Machine-learning estimates, not calculations

With estimated DFT-r2SCAN, we obtain for W hopping between interstitial positions in β-Ga2O3 [C2/m] (+4 charge state) a migration barrier of 1.45 eV.
Calculations on Mn hopping between interstitial positions in tetragonal OSn [P4/nmm] (+2 charge state) with ML-predicted DFT-r2SCAN yield a migration barrier of 0.53 eV.